film of Na(110) on LaBTe3(10-14) (R-3c)
functional: ML-r2SCAN+rVV10
remark: this method failed a lab check
work of separation: 0.7 J/m²

film of Mn2Au(001) on SnO2(110)
functional: ML-r2SCAN+rVV10
remark: this method failed a lab check
work of separation: 2.3 J/m²

film of MoSe2(0001) on TiO2(101) (I41/amd)
functional: ML-r2SCAN+rVV10
remark: this method failed a lab check
work of separation: 0.3 J/m²

film of Na2S5(011) on RbMnH3(110) (Pm-3m)
functional: ML-r2SCAN+rVV10
remark: this method failed a lab check
work of separation: 0.9 J/m²

film of NbC(100) on Zr(10-10), coincidence cell 2
functional: ML-r2SCAN+rVV10
remark: this method failed a lab check
work of separation: 3.6 J/m²

film of Ag(110) on SrSi6N8(100)
functional: ML-r2SCAN+rVV10
remark: this method failed a lab check
work of separation: 1.4 J/m²

Fd-3m YPt2(110) on P63/mmc InGaO3(0001)
functional: ML-r2SCAN+rVV10
remark: this method failed a lab check
work of separation: 2.7 J/m²

P42/m La2Pd2O5(100) on R-3c NdAlO3(10-14), fit 2
functional: ML-r2SCAN+rVV10
remark: this method failed a lab check
work of separation: 1.6 J/m²

P4/nmm LaOF(100) on R-3m Sr2NBr(0001), fit 2
functional: ML-r2SCAN+rVV10
remark: this method failed a lab check
work of separation: 0.3 J/m²

Fm-3m LaMg3(110) on R-3m YOF(0001)
functional: ML-r2SCAN+rVV10
remark: this method failed a lab check
work of separation: 0.5 J/m²

P-4m2 InGaSb2(100) [zincblende (110)] on Fd-3m C(111)
functional: ML-r2SCAN+rVV10
remark: this method failed a lab check
work of separation: 3.0 J/m²

Pnma Sr3GeO(100) on P63/mmc MoTe2(0001)
functional: ML-r2SCAN+rVV10
remark: this method failed a lab check
work of separation: 0.6 J/m²

film of Cu3VSe4(110) on MgSb2O6(100)
functional: ML-r2SCAN+rVV10
remark: this method failed a lab check
work of separation: 0.8 J/m²

film of Cs2HgO2(001) on SrCuAs(10-12)
functional: ML-r2SCAN+rVV10
remark: this method failed a lab check
work of separation: 0.5 J/m²

film of Ni3B(010) on ZnSiN2(010)
functional: ML-r2SCAN+rVV10
remark: this method failed a lab check
work of separation: 3.1 J/m²

I41/amd Sn(100) on Cm InGa3N4(010) [wurtzite (11-20)]
functional: ML-r2SCAN+rVV10
remark: this method failed a lab check
work of separation: 1.3 J/m²

Pnma LaRhO3(110) on P4/ncc Sr3SiO5(110)
functional: ML-r2SCAN+rVV10
remark: this method failed a lab check
work of separation: 1.9 J/m²

film of RbYS2(10-14) on MgSc2S4(110)
functional: ML-r2SCAN+rVV10
remark: this method failed a lab check
work of separation: 0.6 J/m²

film of CaCl2(010) on cubic ZnS(100), coincidence cell 2
functional: ML-r2SCAN+rVV10
remark: this method failed a lab check
work of separation: 0.7 J/m²

film of ScNi2(110) on Ba3As2O8(01-12)
functional: ML-r2SCAN+rVV10
remark: this method failed a lab check
work of separation: 1.5 J/m²

R-3 BiI3(0001) on Fm-3m HfB12(111)
functional: ML-r2SCAN+rVV10
remark: this method failed a lab check
work of separation: 0.5 J/m²

I4/mmm CaO2(001) on Fm-3m CaS(100), fit 2
functional: ML-r2SCAN+rVV10
remark: this method failed a lab check
work of separation: 0.5 J/m²

film of ScAl3(100) on CaCl2(110)
functional: ML-r2SCAN+rVV10
remark: this method failed a lab check
work of separation: 0.4 J/m²

film of V2O5(001) on NaBr(100)
functional: ML-r2SCAN+rVV10
remark: this method failed a lab check
work of separation: 0.2 J/m²

film of KF(100) on ThOSe(001)
functional: ML-r2SCAN+rVV10
remark: this method failed a lab check
work of separation: 0.2 J/m²

Pnma YF3(101) on Fm-3m TiO2(111)
functional: ML-r2SCAN+rVV10
remark: this method failed a lab check
work of separation: 1.0 J/m²

Pm-3m ScPt(111) on I41/a ZrGeO4(112), fit 2
functional: ML-r2SCAN+rVV10
remark: this method failed a lab check
work of separation: 2.9 J/m²

film of Ca2AsI(10-14) on AlP(110)
functional: ML-r2SCAN+rVV10
remark: this method failed a lab check
work of separation: 0.7 J/m²

film of DyH2(111) on AgGaS2(101)
functional: ML-r2SCAN+rVV10
remark: this method failed a lab check
work of separation: 1.5 J/m²

film of Li(110) on Cu(111), coincidence cell 3
functional: ML-r2SCAN+rVV10
remark: this method failed a lab check
work of separation: 2.1 J/m²

film of cubic CdS(100) on CuPN2(110)
functional: ML-r2SCAN+rVV10
remark: this method failed a lab check
work of separation: 1.0 J/m²

film of Ag3AsS4(010) on Ca2Ge(001), coincidence cell 2
functional: ML-r2SCAN+rVV10
remark: this method failed a lab check
work of separation: 1.7 J/m²